Estimated by a model fitted to DFT

* tetragonal SrTiN2(001) covered by rhombohedral LaAlO3(0001): ML-r2SCAN+rVV10 work of separation 0.9 J/m²
* half-Heusler VFeSb(100) covered by L12 Ni3Si(100): ML-r2SCAN+rVV10 (remark: this method failed a lab check: work of separation) work of separation 4 J/m²